Estimates, from a fitted model

Columns: ML-estimated band gap energy [electron-volts]; ML-estimated polycrystalline Young's modulus [gigapascals]
CaZrO0.13S2.87 2.2 94
P0.04Zr0.96S2 1.8 60
Dy2.91Nd0.09Al0.5SiS7 2.6 89
Lu0.75Nd0.25AlFe2O6 2.0 233
Ba1.95Hg0.05InSbS5 2.4 53
Li2PO3 8.0 90
Cs0.05Na0.95Br 6.9 26.9
Ca3CrS2O10 3.4 92